Properties predicted by machine learning for possibly hypothetical materials (not calculations).

When the Ga0.0625In0.9375As/AlSb heterojunction, coherently strained to (001)-oriented AlAs0.375Sb0.625 is calculated with ML-HSE06 with spin–orbit coupling (remark: this method failed a lab check), the barrier height for electrons going from In0.9375Ga0.0625As to AlSb is 1.2 eV.
We ran ML-r2SCAN+rVV10 with HSE06 band edges on V3Sn(100) on top of NaCl(100) (remark: this method failed a lab check) and found that its Schottky barrier height for electrons is 1.7 eV.
When Fd-3m TiW(111) [bcc (111)] on Fm-3m PbS(100) is calculated with ML-r2SCAN+rVV10 with HSE06 band edges (remark: this method failed a lab check), the Schottky barrier height for electrons is 0.1 eV.
We ran ML-r²SCAN on the Pd–Bi exchange defect in Pd6PtBi2 (space group C2/m, No. 12) (charge: 0) and found that its formation energy of a close antisite pair is 1.2 eV.
When CaSn(SO4)3 (space group R3c, No. 161) (at a temperature of 300 K) is calculated with ML-r²SCAN, the isotopically pure lattice thermal conductivity is 0.9 W/mK.
We ran ML-r²SCAN on SnGa6Zn (space group P4/mmm, No. 123) and found that its predicted band-gap energy is 0.0 eV.
We ran ML-r2SCAN+rVV10 on SbPS4 (space group C2, No. 5) (at a temperature of 300 K) and found that its isotopically pure lattice thermal conductivity is 1.1 W/mK.
When the Ga0.5Al0.5Sb/In0.25Al0.75As0.25Sb0.75 heterojunction, coherently strained to (110)-oriented In0.25Ga0.75Sb is calculated with ML-HSE06 with spin–orbit coupling (remark: this method failed a lab check), the barrier height for holes going from Al0.5Ga0.5Sb to In0.25Al0.75As0.25Sb0.75 is 0.2 eV.
When CoNi2Sn4 (space group C2/m) is calculated with ML-GGA-PBEsol, the enthalpy of formation is -0.2 eV atom⁻¹.
When Fm-3m Cs2ZrCl6(111) on F-43m GaN(111)A is calculated with ML-r2SCAN+rVV10 with HSE06 band edges, the barrier height for holes going from Cs2ZrCl6 to GaN is -1.6 eV.
We ran ML-r2SCAN+rVV10 on a neutral S vacancy in Cs2NiPd29S4 (space group P1) (S-rich) and found that its defect formation energy is 2.4 eV.
When an AgMg(110)/SrO-terminated SrTiO3(001) stack is calculated with ML-r2SCAN+rVV10 (remark: this method failed a lab check), the work of separation W_sep is 0.8 J/m².
We ran ML-HSE on LaYZr2O7 (space group Imma, No. 74) and found that its optical permittivity ε_opt is 4.1.
When the Mn–Ga exchange defect in Mn2Ga6P (space group P2_12_12, No. 18) (charge: 0) is calculated with ML-r²SCAN, the formation energy of a close antisite pair is 1.1 eV.
We ran ML-r2SCAN+rVV10 on a Pt(111)/TaN-terminated Ta2N(−12−11) stack (remark: this method failed a lab check) and found that its work of separation W_sep is 5.1 J/m².
We ran ML-r²SCAN on HfAl3 on 3C-SiC(110) and found that its energy per unit interface area is 2.3 J/m².